# Approximate values from a learned model (not first-principles results)

At the ML-r2SCAN meta-GGA level, IrCuSn4 (I41/amd) shows a mass density of 9.4 g cm⁻³.